Pd(111)/1L MoS₂ contact | ML-r2SCAN+rVV10 with HSE06 band edges (remark: this method failed a lab check) | electron barrier: 0.93 eV
VS₂/1L BiOBr contact | ML-r2SCAN+rVV10 with HSE06 band edges (remark: this method failed a lab check) | electron barrier: 0.79 eV
TaC(100)/1L MoTe₂ contact | ML-r2SCAN+rVV10 with HSE06 band edges (remark: this method failed a lab check) | electron barrier: 0.27 eV
HfTe₂/1L SnSe contact | ML-r2SCAN+rVV10 with HSE06 band edges (remark: this method failed a lab check) | electron barrier: 1.44 eV
ZrTe₂/1L GaS contact | ML-r2SCAN+rVV10 with HSE06 band edges (remark: this method failed a lab check) | electron barrier: 1.41 eV
ZrN(100)/1L GaTe contact | ML-r2SCAN+rVV10 with HSE06 band edges (remark: this method failed a lab check) | electron barrier: 0.30 eV
PdBi₂/1L h-BN contact | ML-r2SCAN+rVV10 with HSE06 band edges (remark: this method failed a lab check) | electron barrier: 2.48 eV
Pd(111)/1L HfSe₂ contact | ML-r2SCAN+rVV10 with HSE06 band edges (remark: this method failed a lab check) | electron barrier: 0.40 eV
V(110)/1L Bi₂Se₃ contact | ML-r2SCAN+rVV10 with HSE06 band edges (remark: this method failed a lab check) | electron barrier: -0.40 eV
W(110)/1L Bi₂Te₃ contact | ML-r2SCAN+rVV10 with HSE06 band edges (remark: this method failed a lab check) | electron barrier: -0.61 eV
monolayer HfSe2 on Cu(110) | ML-r2SCAN+rVV10 with HSE06 band edges (remark: this method failed a lab check) | electron barrier: 0.18 eV
monolayer ZrSe3 on Pt(110) | ML-r2SCAN+rVV10 with HSE06 band edges (remark: this method failed a lab check) | electron barrier: 0.30 eV
Au(100)/1L HfSe₂ contact | ML-r2SCAN+rVV10 with HSE06 band edges (remark: this method failed a lab check) | electron barrier: 0.27 eV
NbS₂/1L ZrS₂ contact | ML-r2SCAN+rVV10 with HSE06 band edges (remark: this method failed a lab check) | electron barrier: 1.13 eV
Cu(100)/1L GeS contact | ML-r2SCAN+rVV10 with HSE06 band edges (remark: this method failed a lab check) | electron barrier: 0.87 eV
Mg(101̄0)/1L GaTe contact | ML-r2SCAN+rVV10 with HSE06 band edges (remark: this method failed a lab check) | electron barrier: 0.38 eV
Mg(0001)/1L MoS₂ contact | ML-r2SCAN+rVV10 with HSE06 band edges (remark: this method failed a lab check) | electron barrier: 0.39 eV
CoSi₂(111)/1L ZrNCl contact | ML-r2SCAN+rVV10 with HSE06 band edges (remark: this method failed a lab check) | electron barrier: 0.43 eV
Sb(0001)/1L WSe₂ contact | ML-r2SCAN+rVV10 with HSE06 band edges (remark: this method failed a lab check) | electron barrier: 0.60 eV
Re(101̄0)/1L PdSe₂ contact | ML-r2SCAN+rVV10 with HSE06 band edges (remark: this method failed a lab check) | electron barrier: 1.26 eV
monolayer WSe2 on Ag(100) | ML-r2SCAN+rVV10 with HSE06 band edges (remark: this method failed a lab check) | electron barrier: 0.59 eV
monolayer HfSe2 on Nb2CS2 | ML-r2SCAN+rVV10 with HSE06 band edges (remark: this method failed a lab check) | electron barrier: 0.88 eV
monolayer PbI2 on TiS2 | ML-r2SCAN+rVV10 with HSE06 band edges (remark: this method failed a lab check) | electron barrier: 1.69 eV
IrTe₂/1L GeS contact | ML-r2SCAN+rVV10 with HSE06 band edges (remark: this method failed a lab check) | electron barrier: 1.69 eV